Estimates, from a fitted model

For each compound: ML-estimated band gap [eV]; ML-estimated Young modulus [GPa]; ML-estimated bulk modulus B [GPa]; ML-estimated room-temperature thermal conductivity [W/(cm K)]; ML-estimated Debye temperature [K]
AlIF6 is 3.9 48.1 22 0.0182 292
Ag2Zn3Sn2O8 is 2.5 107 140 0.0351 335
orthorhombic Rb2PtO2 (Immm, #71) is 2.1 75 66 0.0227 245
TaS2F is 1.6 69 37 0.0377 230
KInI4O12 is 4.2 40.5 27 0.0107 217
LaZr3N5 is 1.6 262 170 0.055 521
Sr3Er2SnSe8 is 2.0 60 46 0.0067 216
Sr4W6Cu3Se3O31 is 2.6 86 71 0.0154 318
Tl4HTe3 is 0.58 20.9 20 0.00476 99.6
SrZnGe2O6 is 4.5 125 100 0.0282 419
Mg2GaAgO4 is 3.1 130 140 0.055 450
Rh1.7Al0.3S3 is 0.79 137 140 0.051 372
Ba1.5Zn4.5Ga2SnSe11 is 2.2 57 40 0.0084 225
Y1.97Eu0.03O2S is 4.7 170 120 0.076 458
Cs2RbScI6 is 3.0 15.5 11 0.00448 108
RbLi2In5S9 is 2.7 48.3 34 0.0152 241
Rb3Ti3Te9.9Se1.1 is 0.47 30.8 24 0.0063 156
In0.92Ga0.08AlAs2 is 1.6 87 68 0.062 302
Sn0.9Mg0.1O2 is 4.0 250 200 0.363 547
Ca3TbRhS6 is 1.6 92 71 0.0122 322
GaN0.9997C0.0003 is 3.4 289 210 1.76 636
tetragonal As4ZnHgSn2 (I-4, #82) is 0.19 72 60 0.0270 236
NdTlTe2 is 1.0 46.6 31 0.0096 153
CuIn0.89Al0.11Te2 is 1.1 52 44 0.0297 197